Rough figures, taken from calculations and perturbed at random

When an aluminum atom occupying a silicon lattice site in 4H-SiC is calculated with approximate HSE06, the E(0/-) - E_VBM is 0.43 eV.

When La on Hf's site next to Si on Hf's site in HfO2 (Pca21) is calculated with approximate HSE06 (remark: the host may rearrange around La_Hf–Si_Hf(+1)), the E(+/0) - E_VBM is 0.79 eV.

When an oxygen-site vacancy paired with a fluorine atom occupying an oxygen lattice site in cubic Sc2O3 (Ia-3) is calculated with approximate HSE06, the E(0/-) - E_VBM is 4.78 eV.

We ran approximate HSE06 on B on Ga's site next to interstitial Ga in wurtzite GaN (P63mc) and found that its E(+/0) - E_VBM is 3.33 eV.